Estimates for ideal, clean interfaces

Task: estimate the ML-estimated r2SCAN+rVV10 result for I41/amd Sn(110) on Cmcm TlI(001) (remark: this method failed a lab check: work of separation).
Answer: ideal work of separation 0.43 J/m^2

Q: What does ML-estimated r2SCAN+rVV10 give for hexagonal Ru7B3(10-10) on TiSi2(010) (Cmcm)?
A: The ideal work of separation is 4.82 J/m^2.

Q: What does ML-estimated r2SCAN+rVV10 give for Pb(111) deposited on Ni2Si(101) (Co2Si type) (remark: this method has passed no lab check, and failed one on pairs that react)?
A: The ideal work of separation is 1.8 J/m^2.

Q: What does ML-estimated r2SCAN+rVV10 give for B2 TbMg(100) on tetragonal Pb2ZrTiO6(110) [perovskite (100)] (remark: this method failed a lab check: work of separation)?
A: The ideal work of separation is 2.72 J/m^2.

Task: estimate the ML-estimated r2SCAN+rVV10 result for cubic K2SiF6(111) on cubic Li3Sb(111).
Answer: ideal work of separation 0.38 J/m^2

Q: What does ML-estimated r2SCAN+rVV10 give for Pd(111) on Si-ended Ti3SiC2(0001) (312 MAX structure) (remark: this method has passed no lab check, and failed one on pairs that react)?
A: The ideal work of separation is 4.72 J/m^2.

Q: What does ML-estimated r2SCAN+rVV10 give for P-62m TaN(10-11) on Pm-3m YbHg(110)?
A: The ideal work of separation is 2.4 J/m^2.

Task: estimate the ML-estimated r2SCAN+rVV10 result for rhombohedral Ni3S2(10-11) on hexagonal CdS(10-10) (remark: this method failed a lab check: work of separation).
Answer: ideal work of separation 0.86 J/m^2

Task: estimate the ML-estimated r2SCAN+rVV10 result for W(110) deposited on AlN(10−10) (wurtzite type) (remark: this method failed its lab check).
Answer: ideal work of separation 3.32 J/m^2

Q: What does ML-estimated r2SCAN+rVV10 give for Ti(0001) on TaN-ended TaN(10−11) (tungsten carbide structure) (remark: this method has passed no lab check, and failed one on pairs that react)?
A: The ideal work of separation is 4.89 J/m^2.

Q: What does ML-estimated r2SCAN+rVV10 give for Sc(0001) on TiO2(100) (rutile structure) (remark: this method failed a lab check: a work of adhesion's change between two substrates)?
A: The ideal work of separation is 2.62 J/m^2.

Q: What does ML-estimated r2SCAN+rVV10 give for triclinic Bi4O7(010) on rhombohedral NaYS2(0001)?
A: The ideal work of separation is 1.45 J/m^2.

Task: estimate the ML-estimated r2SCAN+rVV10 result for hexagonal MoSe2(0001) on monoclinic XeF4(10-2).
Answer: ideal work of separation 0.25 J/m^2

Task: estimate the ML-estimated r2SCAN+rVV10 result for Pm-3m CoAl(110) on Pm-3m TmAu(110).
Answer: ideal work of separation 3.02 J/m^2

Q: What does ML-estimated r2SCAN+rVV10 give for tetragonal MoSi2(001) on wurtzite-stannite Cu2ZnSiS4(110) (remark: this method failed a lab check: work of separation)?
A: The ideal work of separation is 1.09 J/m^2.

Q: What does ML-estimated r2SCAN+rVV10 give for orthorhombic HfSi2(010) on orthorhombic antiperovskite Ba3GeO(010) (remark: this method failed a lab check: work of separation)?
A: The ideal work of separation is 1.19 J/m^2.

Q: What does ML-estimated r2SCAN+rVV10 give for hexagonal Mg(10-11) on face-centered cubic Ag(100)?
A: The ideal work of separation is 1.99 J/m^2.

Q: What does ML-estimated r2SCAN+rVV10 give for AuCu3-type TmIn3(110) on antifluorite Rh2P(110)?
A: The ideal work of separation is 2.75 J/m^2.

Task: estimate the ML-estimated r2SCAN+rVV10 result for orthorhombic LaRh(111) on orthorhombic PtGe2(010).
Answer: ideal work of separation 2.54 J/m^2

Task: estimate the ML-estimated r2SCAN+rVV10 result for tetragonal Nb5Ge3(211) on tetragonal InBi(001).
Answer: ideal work of separation 1.96 J/m^2

Q: What does ML-estimated r2SCAN+rVV10 give for P-3m1 La2O2S(01-11) on P63mc AlN(10-10)?
A: The ideal work of separation is 1.47 J/m^2.

Task: estimate the ML-estimated r2SCAN+rVV10 result for hexagonal Ru(0001) on tetragonal CuInSe2(110) (remark: this method failed a lab check: work of separation).
Answer: ideal work of separation 2.16 J/m^2

Q: What does ML-estimated r2SCAN+rVV10 give for Fd-3m Ge(110) on P63/mmc K3Bi(10-10)?
A: The ideal work of separation is 0.87 J/m^2.

Q: What does ML-estimated r2SCAN+rVV10 give for rhombohedral Bi(01-12) on bcc Na(100)?
A: The ideal work of separation is 0.86 J/m^2.

Task: estimate the ML-estimated r2SCAN+rVV10 result for hexagonal ScTe(10-11) on cubic LuPd(110).
Answer: ideal work of separation 1.65 J/m^2

Task: estimate the ML-estimated r2SCAN+rVV10 result for tetragonal Mn2Au(001) on orthorhombic Sc2Te3(001) (remark: this method failed a lab check: work of separation).
Answer: ideal work of separation 1.28 J/m^2

Q: What does ML-estimated r2SCAN+rVV10 give for orthorhombic Ca2SiO4(110) on monoclinic BiVO4(11-1)?
A: The ideal work of separation is 1.27 J/m^2.

Q: What does ML-estimated r2SCAN+rVV10 give for orthorhombic TiGe2(111) on rhombohedral NaErS2(10-14) (remark: this method failed a lab check: work of separation)?
A: The ideal work of separation is 0.46 J/m^2.

Task: estimate the ML-estimated r2SCAN+rVV10 result for Pm-3m Ni3Si(110) on R-3m Pt3Te4(0001).
Answer: ideal work of separation 2.29 J/m^2

Task: estimate the ML-estimated r2SCAN+rVV10 result for CsCl-type PrCd(111) on trigonal MgI2(0001) (remark: this method failed a lab check: work of separation).
Answer: ideal work of separation 0.39 J/m^2

Task: estimate the ML-estimated r2SCAN+rVV10 result for face-centered cubic Ag(111) on monoclinic Pd5B2(201).
Answer: ideal work of separation 2.55 J/m^2

Q: What does ML-estimated r2SCAN+rVV10 give for Pm-3m MgPd(111) on P63/mmc V2GaC(0001)?
A: The ideal work of separation is 3.61 J/m^2.